A fitted model's guesses for materials that may not exist

Calculations on Si20H30N8O8 (P-1, No. 2) with ML-r²SCAN+SOC yield a SOC-induced conduction-band spin splitting of 0.0 meV. With ML-r²SCAN with HSE06 band edges, we obtain for Rh on the Ge site in Ge5Si11 (P1, No. 1) (in the growth that favours it most) (remark: further charges may be stable) a formation energy at the VBM for charge state 0 of 2.21 eV.